- LaInO3/CaSnO3 on LaScO3(001): an ML model of a dielectric-dependent hybrid+SOC (remark: this method failed a lab check) conduction band offset E$_{c}$(CaSnO$_{3}$) − E$_{c}$(LaInO$_{3}$) -1.24 eV